At the ML-DFT (r2SCAN) level, a crystalline TcIr/a-HfO2 gate stack (remark: a learned potential made the glass) shows a W_sep (unrelaxed) of 2.07 J m⁻².